Compound, Symmetry, Method, Largest spin moment within a sphere [μB]
tetragonal Ni3FeZr4, "P4/mmm, #123", ML-DFT-r2SCAN, 1.7
SnMnPO4, P-1, ML-r2SCAN+U, 4.1
triclinic Fe7Pb2O18, "P-1, #2", ML-r2SCAN+U, 3.6
KLiNpSe3, Cmcm, ML-r2SCAN+rVV10, 3.1
hexagonal Sn2InCo3, "P6/mmm, #191", ML-DFT-r2SCAN, 1.2
monoclinic K2MoH6IrO9, "P21, #4", ML-r2SCAN+rVV10, 0.5
monoclinic Ru2MnClC, "C2/m, #12", ML-DFT-r2SCAN, 3.6
trigonal AlNiMgF6, "P-31c, #163", ML-r2SCAN+U, 1.6
Cs2ReI6, C222, ML-r2SCAN+rVV10, 2.2
tetragonal Fe2Ra3O5I2, "I4/mmm, #139", ML-r2SCAN+U+rVV10, 3.8
orthorhombic SnGd2S5, "Pbam, #55", ML-DFT-r2SCAN, 7.0
orthorhombic MoMg2O4, "Immm, #71", ML-r2SCAN+U, 1.1
rhombohedral Ga2Co2V3, "R-3m, #166", ML-DFT-r2SCAN, 1.2
Mg4GdO(BO3)3, Cm, ML-DFT-r2SCAN, 6.9
Sr2LaFe4OsO13, Cmcm, ML-r2SCAN+U, 3.9
Pu2Cu2Sn, P4/mbm, ML-DFT-r2SCAN, 5.0
orthorhombic ordered Ba0.5Sr0.5MgCoF7, "Pnma, #62", ML-r2SCAN+U, 3.1
hexagonal Pt2NiHf6, "P-62m, #189", ML-DFT-r2SCAN, 0.1
tetragonal Ir9Pt2Fe, "P4/mmm, #123", ML-DFT-r2SCAN, 3.3
orthorhombic Pt4ZrFe5, "Pmmm, #47", ML-DFT-r2SCAN, 3.1
cubic Zr3Mn4Be3O12S, "P-43n, #218", ML-r2SCAN+U, 4.1
Ba3VCo2F12, P21/m, ML-DFT-r2SCAN, 2.6
monoclinic MoW2YO8, "P2/c, #13", ML-r2SCAN+U, 1.8
hexagonal Rh3Co3LaAs4, "P-6m2, #187", ML-DFT-r2SCAN, 1.2